Estimates from a network trained on simulations for known or invented materials (not first-principles results)

LaPaS4 (space group P4/mmm); ML-r2SCAN with spin–orbit coupling; spin-splitting parameter α of the valence band 0.0000 eV Å
CaGeSiS4 (space group P21/m); ML-r2SCAN with spin–orbit coupling; spin-splitting parameter α of the valence band 0.0000 eV Å
CsBaCrBr4 (space group P21/m); ML-r2SCAN with spin–orbit coupling; spin-splitting parameter α of the valence band 0.0000 eV Å
Sr8As5H (space group I-4); ML-r2SCAN with spin–orbit coupling; spin-splitting parameter α of the valence band 0.1012 eV Å
P12H14O6 (space group P21/c); ML-r2SCAN with spin–orbit coupling; spin-splitting parameter α of the valence band 0.0000 eV Å
ZrIn4AgRhS10 (space group Pbcm); ML-r2SCAN with spin–orbit coupling; spin-splitting parameter α of the valence band 0.0000 eV Å
C26H20Al2Cl2S4O4 (space group P-1); ML-r2SCAN with spin–orbit coupling; spin-splitting parameter α of the valence band 0.0000 eV Å
Cs4GeSe4 (space group P42/nmc); ML-r2SCAN with spin–orbit coupling; spin-splitting parameter α of the valence band 0.0000 eV Å
Hf3Ag4Te9Au2 (space group P2/m); ML-r2SCAN with spin–orbit coupling; spin-splitting parameter α of the valence band 0.0000 eV Å
Sr3Lu2MoS9 (space group P-3m1); ML-r2SCAN with spin–orbit coupling; spin-splitting parameter α of the valence band 0.0000 eV Å
CsTl2BrF2 (space group P21/m); ML-r2SCAN with spin–orbit coupling; spin-splitting parameter α of the valence band 0.0000 eV Å
Cs7NaSi8 (space group Pa-3); ML-r2SCAN with spin–orbit coupling; spin-splitting parameter α of the valence band 0.0000 eV Å
CuAlF4 (space group I-4); ML-r2SCAN with spin–orbit coupling; spin-splitting parameter α of the valence band 0.0666 eV Å
TlInCl4 (space group P21/c); ML-r2SCAN with spin–orbit coupling; spin-splitting parameter α of the valence band 0.0000 eV Å
LiAl5Sb5I (space group R3m); ML-r2SCAN with spin–orbit coupling; spin-splitting parameter α of the valence band 0.1121 eV Å
CdSi9As2P4S12 (space group R3); ML-r2SCAN with spin–orbit coupling; spin-splitting parameter α of the valence band 0.0809 eV Å